Learned estimates of DFT results for possibly hypothetical materials (not calculations)

Calculations on a film of TiNi3 on boron phosphide (110) with ML-r2SCAN with HSE06 band edges (remark: this method failed a lab check) yield a φBn of 1.31 eV.

With ML-HSE, we obtain for Ca8Bi15MnO32 in C2/m, no. 12 an estimated bandgap of 2.54 eV.

Calculations on CaCdHfS4 in P4122 (at 300 K) with ML-r2SCAN+rVV10 yield a lattice thermal conductivity κl in the absence of isotopic disorder of 3.19 W/(m K).

Calculations on Rh2Si on AlN(10-10) with ML-r²SCAN yield an interfacial energy σ of 2.21 J/m².

Calculations on the amorphous hafnium oxide–Sb3Be interface with ML-r²SCAN (remark: a learned potential made the glass; this method failed a lab check) yield a Φm,eff of 3.92 eV.

Calculations on amorphous Al57Si35La8 oxide with ML-r²SCAN (remark: a learned potential made the glass) yield an energy of formation (E_form) of -3.10 eV/atom.

With ML-r²SCAN, we obtain for a Lu3Ag2Pd2(114) slab in I4/mmm, no. 139 a surface energy σ of 1.29 J/m².

Calculations on the (110) surface of FePdS in P213 (from the bulk band edges) with ML-r²SCAN yield an ionization potential of 5.16 eV.